These calculated values have been blurred a little, so none is exact

Compound & Symmetry & Case & Theory & Remark & Result \\
\hline
zinc-blende GaSb & F-43m & zinc in place of one gallium atom next to the gallium vacancy & approximate HSE06 & - & binding energy evaluated at the conduction band's bottom -0.51 eV \\
diamond-cubic Ge & Fd-3m & As on the Ge sublattice in the first coordination shell of a single Sb atom replacing Ge & approximate HSE06 & - & binding energy of the complex formed via As_Ge(+1) + Sb_Ge(+1) → As_Ge–Sb_Ge(+2) 0 eV \\
hexagonal La2O3 & P-3m1 & F on O's site next to Si on La's site & approximate HSE06 & some electrons of F_O–Si_La(-5) may be the host's own; F_O–Si_La(-5) may not be converged; the host may rearrange around F_O–Si_La(-5) & binding energy (positive if they attract) (Fermi level at the conduction band's bottom) 2.43 eV \\
monoclinic HfO2 & - & Y_Hf substitutional defect as a nearest neighbour of substitutional Nb on the Hf site & approximate HSE06 & - & fixed-charge binding energy for Nb_Hf(0) + Y_Hf(-1) → Nb_Hf–Y_Hf(-1) 0.65 eV \\
diamond cubic Si & Fd-3m & nearest-neighbour pair of an extra Si atom between lattice sites and Pt on the Si sublattice & approximate HSE06 & Pt_Si–Si_i(0) has rearranged away from the named sites & pair binding energy for a Fermi level at mid-gap 3.53 eV \\
monoclinic ZrO2 & - & nearest-neighbour configuration of Mg substituting for Zr and the Ga_Zr substitutional defect & approximate HSE06 & - & defect-pair binding energy for Ga_Zr(-1) + Mg_Zr(-2) → Ga_Zr–Mg_Zr(-3) -0.41 eV \\
4H-SiC & - & B on Si's site next to interstitial C & approximate HSE06 & - & Fermi-level-dependent binding energy at the conduction band's bottom 1.03 eV \\
β-Si3N4 & - & B-on-Si substitution and one H atom in an interstitial position side by side & approximate HSE06 & - & binding energy (positive if they attract) (Fermi level at the valence band's top) 1.09 eV \\
wurtzite AlN & P63mc & nearest-neighbour pair of S occupying one N site and S on the N sublattice & approximate HSE06 & - & binding energy (attraction positive) for S_N(0) + S_N(0) → S_N–S_N(0) -0.1 eV \\
wurtzite GaN & - & Al on Ga's site next to Si on Ga's site & approximate HSE06 & - & pair binding energy for a Fermi level at the conduction band's bottom -0.21 eV \\
tetragonal SrTiO3 & - & vacancy on the O sublattice with one Mg atom in place of a host Ti atom as its nearest neighbour & approximate HSE06 & sensitive to the host's soft mode; the perfect host can distort, which the reference lacks & binding energy (attraction positive) for Mg_Ti(-2) + v_O(+2) → Mg_Ti–v_O(0) 0.24 eV \\
bixbyite In2O3 & Ia-3 & nearest-neighbour pair of a single O vacancy and substitutional Hf on the In site & approximate HSE06 & - & energy lowering upon pairing, Hf_In(+1) + v_O(+2) → Hf_In–v_O(+3) -1.27 eV \\